Machine-learning estimates, not calculations

monoclinic HfO2 (space group P21/c), interstitial F next to interstitial N by surrogate HSE06 → binding energy (EF at midgap, positive if bound) 0.41 eV
4H-SiC, Cl_Si–C_Si center by ML-predicted HSE06 → binding energy (EF at the VBM, positive if bound) 0.45 eV
α-Al₂O₃, Li_Al–Li_Al center by ML-estimated HSE06 → binding energy ((Li_Al-Li_Al)′ formed from Li_Al′ + Li_Al×, positive if bound) 1.09 eV
alpha-GaN, Na_Ga–C_Ga center by estimated HSE06 → binding energy ((C_Ga-Na_Ga)′ formed from C_Ga• + Na_Ga′′, positive if bound) 1.67 eV
ordered Hf₀.₅Zr₀.₅O₂ (space group Pc), Cuᵢ–N_O center, ordered alloy by surrogate HSE06 → binding energy ((N_O-Cuᵢ)′′ formed from N_O′ + Cuᵢ′, positive if bound) 0.27 eV
diamond cubic Si (space group Fd-3m), Fᵢ–Cuᵢ center by surrogate HSE06 → binding energy (EF at the CBM, positive if bound) 0.75 eV
ZnGaInO₄ (space group P2/m), In_O–Hf_In center, ordered alloy by estimated HSE06 → binding energy ((Hf_In-In_O)• formed from Hf_In• + In_O×, positive if bound) 0.36 eV
2H-AlN, Beᵢ–Ca_Al center by ML-predicted HSE06 → binding energy (EF at the VBM, positive if bound) 0.5 eV
diamond (C), Na_C–Al_C center by ML-predicted HSE06 → binding energy ((Al_C-Na_C)× formed from Al_C′ + Na_C•, positive if bound) 4.78 eV
baddeleyite (ZrO₂), Fᵢ–Mn_Zr center by estimated HSE06 → binding energy ((Mn_Zr-Fᵢ)′ formed from Mn_Zr× + Fᵢ′, positive if bound) 0.31 eV
beta-Ga₂O₃, Liᵢ–Si_Ga center by ML-estimated HSE06 → binding energy (EF at midgap, positive if bound) -0.36 eV
cubic In₂O₃, vanadium interstitial complexed with a Hf dopant on an In site by ML-predicted HSE06 → binding energy ((Hf_In-vanadiumᵢ)•• formed from Hf_In• + vanadiumᵢ•, positive if bound) -0.36 eV
α-quartz SiO₂ (space group P3₂21), Kᵢ–Sc_Si center by surrogate HSE06 → binding energy ((Sc_Si-Kᵢ)′′ formed from Sc_Si′ + Kᵢ′, positive if bound) -0.11 eV
zinc-blende SiGe (space group F-43m), Ga on Ge's site next to O on Si's site, an ordered alloy by ML-predicted HSE06 → binding energy (EF at midgap, positive if bound) 0.88 eV
diamond-cubic Ge (space group Fd-3m), Cuᵢ–Pd_Ge center by ML-predicted HSE06 → binding energy ((Pd_Ge-Cuᵢ)• formed from Pd_Ge× + Cuᵢ•, positive if bound) 0.41 eV